Compound  Space group  Method  Result
AlAuCu2Se4  I-42m  ML-DFT-r2SCAN  minimum principal-axis bare plasma energy ħω_p,min 2.87 eV
Ni2Rh3Zr4  C2/m  ML-DFT-r2SCAN  degree of spin polarization of the current 3 %
Cl4CrLi2  C2/c  ML-r2SCAN+U+rVV10  elastic constant C11 48 GPa
BaGe2O4  P3  ML-DFT-r2SCAN  effective mass of holes in the a–b plane 4.0 mₑ